These calculated values have been blurred a little, so none is exact

| Formula | Space group | System | Functional | Result |
|---|---|---|---|---|
| wurtzite GaN | - | F atom occupying a N site next to a vacant Ga site | approximate HSE06 | binding energy for F_N(+2) + v_Ga(-3) → F_N–v_Ga(-1) 4.43 eV |
| m-HfO2 | - | first-neighbour pair formed by the Sn-on-Hf substitution and the N_O substitutional defect | approximate HSE06 | binding energy (positive if they attract) (N_O(-1) + Sn_Hf(0) → N_O–Sn_Hf(-1)) 1.1 eV |
| α-Al2O3 | R-3c | first-neighbour pair formed by the Ge_Al substitutional defect and the O interstitial | approximate HSE06 | ε(-1/-3) above the valence band maximum 6.03 eV |
| Hf0.5Zr0.5O2 in hafnia's polar orthorhombic form, with Hf and Zr in alternate (001) planes | - | Si on Hf's site next to Ta on Hf's site | approximate HSE06 | binding energy of the neutral pair -0.2 eV |
| diamond cubic Si | Fd-3m | S on Si's site next to Sb on Si's site | approximate HSE06 | binding energy (attraction positive) for S_Si(0) + Sb_Si(+1) + e⁻ → S_Si–Sb_Si(0) 1.28 eV |